Within ML-r²SCAN + spin-orbit coupling, As3H17C9N3Cl4 in Pmc2_1 is found to have a conduction-band spin-splitting coefficient α of 0.0963 eV Å.
Within ML-r²SCAN + spin-orbit coupling, ZnCo2Se4 in P-42m is found to have a r²SCAN bandgap including SOC of 0.25 eV.
Within ML-r²SCAN+rVV10, HfZr2S6 in C2/m is found to have a universal anisotropic index of 6.8.
Within ML-r²SCAN, against HSE06's band edges, Hg on Al's site in AlNbO4 in C2/m is found to have a deepest defect level measured from the nearest band edge of 2.25 eV.
LaMgNi2Ga2 in P-3m1 was studied in ML-r²SCAN, where its ε2^inter(5 eV) equals 7.30.
KAgO(110) [I4/mmm] deposited on Na2PtO2(010) [Immm], coincidence cell 2 was studied in ML-r²SCAN+rVV10, where its closest atomic contact across the interface equals 2.37 Å.
Ca2GaCu2In3 in Cm was studied in ML-r²SCAN, where its K equals 57 GPa.
Within ML-r²SCAN+rVV10, BaYS2 in P6_3/mmc is found to have an ε2^inter(0.75 eV) of 5.5.
K5Fe3O6 in I-42d was studied in ML-r²SCAN, where its Curie–Weiss temperature equals -846 K.
La2NiMnO6 in Cm was studied in ML-r²SCAN+U, where its CB1–CB2 separation within the CBM spin channel equals 1.34 eV.
Within ML-r²SCAN, La2Sn2O7 in Fd-3m is found to have a conduction-band Fröhlich electron–phonon coupling constant of 1.60.
Within ML-r²SCAN, YMn2SiN in Cmcm is found to have an interconnect figure of merit ρλ of 34.7 ×10⁻¹⁶ Ω m².
A neutral vacant Mg site in CaMg2Pt9 in R-3m (in the magnesium-rich limit) was studied in ML-r²SCAN, where its change in net magnetisation equals 0.00 μ_B.
Within ML-r²SCAN, SrIrPdGa2 in P4/nmm is found to have a volume of 19.5 Å3/atom.
Within ML-HSE06, the (116) surface of CdSc2Se4 in I-4m2 (from the bulk band edges) is found to have a CBM depth below vacuum of 4.35 eV.
La2BSb3 in P-3m1 was studied in ML-r²SCAN+rVV10, where its Poisson's ratio equals 0.272.